Surrogate-model predictions

## P-3m1 PdTe2(0001) on R-3m KTbS2(0001)
ML-r2SCAN+rVV10 results
remark: this method failed a lab check: work of separation
work of separation: 0.3 J/m²

## P63/mmc V2GaC(0001) on Fd-3m Fe3O4(111)
ML-r2SCAN+rVV10 results
work of separation: 3.9 J/m²

## Pnma Ir2Si(001) on P6/mmm Li3N(10-10)
ML-r2SCAN+rVV10 results
remark: this method failed a lab check: work of separation
work of separation: 1.9 J/m²

## P63/mcm Ti5Si3(10-10) on P4/mmm MnIr(112)
ML-r2SCAN+rVV10 results
work of separation: 4.7 J/m²